Surrogate-model predictions for possibly hypothetical materials (not simulated directly).

ML-r²SCAN run on manganese rhodium sulfide (MnRhS4) (No. 14) finished: spin polarisation of current = 22 %